Estimates, from a fitted model

For each compound: ML-estimated Debye temperature [K]; ML-estimated atomic volume [Å³]; ML-estimated incompressibility [GPa]; ML-estimated total thermal conductivity [W/(m K)]
CaSi12Pt4: 290, 16.30, 143, 11.3
Mo5Si0.66P2.34: 437, 14.09, 253, 11.1
GdOs4Si12 (gadolinium osmium silicide): 477, 14.74, 192, 7.4
Ca0.006Yb0.294Co4Sb12 (calcium ytterbium cobalt antimonide): 299, 22.9, 94, 5.8
Ir21B6Si2: 290, 12.56, 327, 11.6
ZrIrZnAl: 297, 15.77, 160, 4.94
Li3Zn2SbS6: 308, 20.7, 42.2, 2.22
Sr2CuTe0.39W0.61O6: 385, 12.48, 133, 2.15
Li0.3Nb0.2Ta0.8S2 (lithium niobium tantalum sulfide) (P63/mmc, No. 194): 273, 18.12, 75, 2.90
Ta3W7: 340, 16.52, 277, 98
MnPb: 183, 21.3, 45.5, 8.0
intermetallic GdGa6: 284, 19.33, 68, 19.1
intermetallic Y0.6Tb0.4Os2Al9.74 (Cmcm, No. 63): 430, 16.42, 125, 7.3
LuP2Pd4: 251, 15.43, 155, 9.6
TiS0.15Se1.85: 238, 21.5, 40.6, 2.69
intermetallic Ti3Eu6.85Sr0.15: 144, 35.5, 19.5, 1.55
Rb3C60 (rubidium carbide): 740, 9.58, 123, 86
intermetallic EuGa5Fe: 298, 18.05, 78, 12.2
BaNGe: 254, 22.8, 55, 5.2
BiOsSeO: 188, 18.17, 103, 2.69
intermetallic Nb7Ag: 278, 17.87, 175, 23.4
Mg3Y0.4975Sb0.4975Bi0.995Te0.01: 241, 25.6, 47.4, 1.55
ZrP1.32S0.68: 444, 17.45, 124, 8.0
BaLaMn9As7O25: 392, 13.65, 84, 2.13